Output of a DFT surrogate for possibly hypothetical materials (not first-principles results)

ML-r2SCAN meta-GGA predicts that Li2Ba3Ti6O16 [P21] has an incompressibility of 109 GPa.
ML-HSE06 hybrid DFT gives Ge5Se4S [Cc] an estimated energy gap of 1.16 eV.